Reminder to self: ML-estimated E_g of ordered Sr₀.₂₅Ca₀.₇₅Cl₂ = 6.97 eV.

yeah MnS1.2Se0.8 has an ML-estimated band-gap energy of 1.8 eV